| compound | theory | interfacial dipole energy [eV] |
|---|---|---|
| CuAu3(110) deposited on ZnF2(100) | ML-r²SCAN+rVV10 | -0.96 |